Estimated by a model fitted to DFT

ML-predicted HSE06 hybrid DFT predicts that a C_O-Na_Mg pair in rock salt MgO has a complex binding energy (positive = bound) for C_O⁺¹ + Na_Mg⁻¹ ⇌ (C_O-Na_Mg)⁰ of 0.84 eV.

ML-HSE06 hybrid DFT predicts that C migration by the interstitial mechanism in YOF (space group R-3m) (rhombohedral, charge +2) has a migration barrier of 1.17 eV.

surrogate HSE06 hybrid DFT predicts that a P_O-Li_i pair in alpha-Al2O3 (space group R-3c, no. 167) (remark: shallow levels aren't counted) has an ε(+6/+5) − Ev of 0.39 eV.

surrogate HSE06 hybrid DFT predicts that Si on C's site next to interstitial C in C (space group Fd-3m) (remark: shallow levels aren't counted) has an ε(0/-1) − Ev of 3.33 eV.

estimated HSE06 hybrid DFT predicts that a Li_La-K_i pair in hexagonal La2O3 (space group P-3m1, no. 164) (remark: shallow levels aren't counted) has an ε(+1/-1) − Ev of 1.18 eV.

ML-estimated HSE06 hybrid DFT predicts that Si on Hf's site next to Zn on Zr's site in HfZrO4 (space group Pc) (an ordered alloy) has a complex binding energy (positive = bound) for Si_Hf⁰ + Zn_Zr⁻² ⇌ (Si_Hf-Zn_Zr)⁻² of 0.62 eV.

ML-r2SCAN meta-GGA gives interstitial arsenic (As_i) diffusion in hexagonal gallium nitride (GaN) (space group P63mc, no. 186) (wurtzite, +1 charge state) a migration barrier of 1.01 eV.

surrogate HSE06 hybrid DFT gives a S_As-Sb_B pair in zinc blende BAs a complex binding energy (positive = bound) for S_As⁺¹ + Sb_B⁺² ⇌ (S_As-Sb_B)⁺³ of -1 eV.